Worth remembering: Cs2AgBiBr3.59I2.41 has an ML-estimated lowest direct gap of 2.14 eV.